Surrogate-model predictions

crystal	method	remark	W_sep [J m-2]
P63/mmc NiAs(10-10) on I41/amd WB(001)	ML-predicted r2SCAN+rVV10	-	2.16
D0a Cu3Al(001) deposited on hexagonal AlN(10-10)	ML-predicted r2SCAN+rVV10	this method failed a lab check: work of separation	2.26
hexagonal BN(0001) deposited on rhombohedral Bi2Se3(0001)	ML-predicted r2SCAN+rVV10	-	0.28
cubic Rb2S(110) deposited on tetragonal SnO2(110)	ML-predicted r2SCAN+rVV10	-	0.84
hexagonal LaGa2(10-12) deposited on cubic BaO(100)	ML-predicted r2SCAN+rVV10	this method failed a lab check: work of separation	1.03
P63/mmc Tc(0001) on Fm-3m HoTe(100)	ML-predicted r2SCAN+rVV10	-	2.33
film of Cr(110) on V2O5(001)	ML-predicted r2SCAN+rVV10	this method failed a lab check: a work of adhesion's change between two substrates	2.17
Ce(111) on Ta-ended Ta2AlC(0001) (211 MAX structure)	ML-predicted r2SCAN+rVV10	this method has passed no lab check, and failed one on pairs that react	3.59
P63/mmc C(0001) on P4/mmm BaNb7O9(001)	ML-predicted r2SCAN+rVV10	-	0.82
RuAl(110) on K-ended KMgF3(001) (cubic perovskite structure)	ML-predicted r2SCAN+rVV10	this method failed a lab check: a work of adhesion's change between two substrates	0.25
face-centered cubic Pd(110) deposited on cubic Ca(110)	ML-predicted r2SCAN+rVV10	-	3.73
tetragonal YB4(001) deposited on tetragonal NbAs(001)	ML-predicted r2SCAN+rVV10	-	4.53